At the ML-r2SCAN level, Co0.82Fe0.18 metallic glass (remark: a learned potential made the glass) shows a density (d) of 8.6 g cm⁻³.
According to ML-r²SCAN+rVV10, amorphous Co92Nb8 oxide (remark: a learned potential made the glass) has a density (d) of 5.6 g cm⁻³.
At the ML-r²SCAN+rVV10 level, amorphous silicon boron oxynitride (B/(Si+B) = 0.4, N/(N+O) = 0.4) (remark: a learned potential made the glass) shows a density (d) of 2.3 g cm⁻³.
At the ML-r2SCAN level, Co0.69Al0.19Ba0.12 metallic glass (remark: a learned potential made the glass) shows a density (d) of 6.4 g cm⁻³.
According to ML-r²SCAN+rVV10, a-Ga0.22Ge0.05Te0.07Se0.66 (remark: a learned potential made the glass) has a density (d) of 4.6 g cm⁻³.
According to ML-r2SCAN, amorphous Ca46La35Ti19 (remark: a learned potential made the glass) has a density (d) of 3.5 g cm⁻³.
At the ML-r²SCAN+rVV10 level, amorphous Al60Si21B19 oxynitride with 29% N (remark: a learned potential made the glass) shows a density (d) of 2.8 g cm⁻³.
According to ML-r2SCAN, Co0.76Y0.18B0.06 metallic glass (remark: a learned potential made the glass) has a density (d) of 7.3 g cm⁻³.
According to ML-r²SCAN+rVV10, amorphous Si77Te23 oxide (remark: a learned potential made the glass) has a density (d) of 3.1 g cm⁻³.
According to ML-r²SCAN+rVV10, amorphous W88Al12 oxynitride with 54% N (remark: a learned potential made the glass) has a density (d) of 8.0 g cm⁻³.
According to ML-r²SCAN+rVV10, amorphous boron yttrium silicon oxynitride (Y/(B+Y+Si) = 0.16, Si/(B+Y+Si) = 0.15, N/(N+O) = 0.43) (remark: a learned potential made the glass) has a density (d) of 2.8 g cm⁻³.
At the ML-r²SCAN+rVV10 level, a-InGaOx (In:Ga = 97:3) (remark: a learned potential made the glass) shows a density (d) of 6.9 g cm⁻³.
According to ML-r²SCAN+rVV10, a-Sc0.42Hf0.4Al0.18O1.7 (remark: a learned potential made the glass) has a density (d) of 6.3 g cm⁻³.
According to ML-r²SCAN+rVV10, amorphous S74P18B8 oxynitride with 32% N (remark: a learned potential made the glass) has a density (d) of 3.0 g cm⁻³.
According to ML-r2SCAN, Zr0.81Ti0.12Al0.07 metallic glass (remark: a learned potential made the glass) has a density (d) of 6.1 g cm⁻³.
According to ML-r²SCAN+rVV10, a-Zn0.48Al0.34Ge0.18O1.35 (remark: a learned potential made the glass) has a density (d) of 4.4 g cm⁻³.
At the ML-r²SCAN+rVV10 level, amorphous Sb15Ge9As12Te64 (remark: a learned potential made the glass) shows a density (d) of 5.6 g cm⁻³.
According to ML-r²SCAN+rVV10, a-Al–S (60 at.% Al and 40 at.% S) (remark: a learned potential made the glass) has a density (d) of 2.5 g cm⁻³.
At the ML-r²SCAN+rVV10 level, a-Zn0.81Zr0.1W0.09O1.28 (remark: a learned potential made the glass) shows a density (d) of 5.9 g cm⁻³.
At the ML-r2SCAN level, Co0.8Nb0.14Si0.06 metallic glass (remark: a learned potential made the glass) shows a density (d) of 8.7 g cm⁻³.
At the ML-r²SCAN+rVV10 level, amorphous Sb37Ge32Te14Se17 (remark: a learned potential made the glass) shows a density (d) of 5.6 g cm⁻³.
At the ML-r2SCAN level, amorphous Al76Ga13Si6B5 (remark: a learned potential made the glass) shows a density (d) of 3.8 g cm⁻³.
At the ML-r²SCAN+rVV10 level, a-Hf0.41Al0.38B0.13Si0.08O1.745 (remark: a learned potential made the glass) shows a density (d) of 6.0 g cm⁻³.
According to ML-r²SCAN+rVV10, a-Ga0.87Zn0.06Si0.07O1.5 (remark: a learned potential made the glass) has a density (d) of 5.0 g cm⁻³.
According to ML-r²SCAN+rVV10, a-Si0.78Li0.22O1.67 (remark: a learned potential made the glass) has a density (d) of 2.3 g cm⁻³.
According to ML-r²SCAN+rVV10, a-Ga0.25Ag0.11Se0.64 (remark: a learned potential made the glass) has a density (d) of 5.1 g cm⁻³.
According to ML-r2SCAN, Co0.49Ta0.28Zr0.08P0.15 metallic glass (remark: a learned potential made the glass) has a density (d) of 11.2 g cm⁻³.
At the ML-r²SCAN+rVV10 level, a-Hf0.5Si0.41Ca0.09O1.91 (remark: a learned potential made the glass) shows a density (d) of 5.8 g cm⁻³.
According to ML-r²SCAN+rVV10, amorphous Si5Se80Te15 (remark: a learned potential made the glass) has a density (d) of 4.4 g cm⁻³.
According to ML-r²SCAN+rVV10, a-P0.74Si0.19Sr0.07O2.3 (remark: a learned potential made the glass) has a density (d) of 2.6 g cm⁻³.
At the ML-r²SCAN+rVV10 level, amorphous Sn50In32Nb18 oxide (remark: a learned potential made the glass) shows a density (d) of 6.3 g cm⁻³.
At the ML-r²SCAN+rVV10 level, a-Ti0.78Bi0.22O1.89 (remark: a learned potential made the glass) shows a density (d) of 5.3 g cm⁻³.